| Formula | Symmetry | System | Method | Remark | Result |
|---|---|---|---|---|---|
| RbBS3 | #14 | - | ML-HSE06 | - | ε∞ 3.65 |
| P2/c YTaO4(001) on Fd-3m Lu2Sn2O7(110) | - | - | ML-r2SCAN+rVV10 with HSE06 band edges | - | VBO (film − the substrate) -0.18 eV |
| AlCuSi2N4 | #7 | - | ML-r2SCAN+rVV10 | - | rigidity modulus 130 GPa |
| GaMg2AgTe4 | #121 | - | ML-r2SCAN+rVV10 | - | predicted band gap 1.76 eV |
| β-AlInxGa1−xO3 (x = 0.25)–β-Al1.5In0.25Ga0.25O3 heterointerface grown on β-Ga2O3(010) | - | - | an ML model of a dielectric-dependent hybrid + SOC | this method failed a lab check | VBO (first layer − the second layer) 0.11 eV |
| Zn2Y2Ge | #63 | - | ML-r²SCAN | - | ΔEf -0.65 eV/atom |
| 1L ZrS2 in contact with RhTe2 | - | - | ML-r2SCAN+rVV10 with HSE06 band edges | this method failed a lab check | electron injection barrier 0.31 eV |
| La3AgSnS7 | P63 | - | ML-r²SCAN | - | total (electronic + ionic) dielectric constant 16.6 |
| TaAs2(10-1) deposited on Ti2C(111) | - | - | ML-r2SCAN+rVV10 | this method failed a lab check | work of separation per unit area 3.50 J/m^2 |
| Pa2Rb2O5F2 | #169 | - | ML-r²SCAN | - | predicted band gap 3.32 eV |
| Cd2Li4Si3Te2S8 | #77 | - | ML-r²SCAN | - | total (electronic + ionic) dielectric constant 7.7 |
| VK3Te4 | #217 | potassium on the tellurium site | ML-HSE06 | further charges may be stable | acceptor ionization energy (0/-) 1.16 eV |
| ZnSnSb2(110) covered by BaO2(001) | - | - | ML-r2SCAN+rVV10 with HSE06 band edges | - | VBO (film − the substrate) -1.72 eV |
| In0.625Ga0.375As0.8125P0.1875/In0.6875Ga0.3125As on InP(001) | - | - | ML-HSE06 + SOC | this method failed a lab check | VBO (first layer − the second layer) -0.10 eV |
| Sc5Si3–AlGaAs2(001) interface | - | - | ML-r2SCAN with HSE06 band edges | this method failed a lab check | electron injection barrier 0.65 eV |
| Ti6Sn2C5 | P-3m1 | - | ML-PBEsol | - | ΔEf -0.83 eV/atom |
| Al2CuSbO6 | #58 | (010) surface | ML-r2SCAN+rVV10 | - | IP 5.46 eV |
| Ta3Hf on amorphous ZrO2, interfacial oxygen 2 nm⁻² | - | - | ML-r²SCAN | a learned potential made the glass; this method failed a lab check | gate electrode EWF 3.79 eV |
| Pb3Ni on amorphous HfSiO4, interfacial oxygen 7 nm⁻² | - | - | ML-r²SCAN | a learned potential made the glass; this method failed a lab check | gate electrode EWF 4.90 eV |
| 1L ZrS2 in contact with Rh(111) | - | - | ML-r2SCAN+rVV10 with HSE06 band edges | this method failed a lab check | electron injection barrier 0.64 eV |
| Si0.0625Ge0.9375/Si0.75Ge0.25 on GaAs(001) | - | - | ML-HSE06 + SOC | this method failed a lab check | CBO (second layer − the first layer) -0.52 eV |
| SnGa2CdP4 | #121 | (102) surface | ML-r2SCAN+rVV10 | - | surface energy 0.90 J/m^2 |
| amorphous tellurium zirconium oxynitride (Zr/(Te+Zr) = 0.28, N/(N+O) = 0.35) | - | - | ML-r2SCAN+rVV10 | a learned potential made the glass | mass density 5.38 g/cc |
| BAs(100) covered by CeO2(111) | - | - | ML-r2SCAN+rVV10 with HSE06 band edges | - | VBO (film − the substrate) -2.55 eV |